Values estimated by a neural network (not calculations)

monoclinic CCoMn₂Sn in C2/m, monoclinic, (20-1)-oriented surface / ML-DFT-r2SCAN / surface energy per unit area: 1.3 J/m^2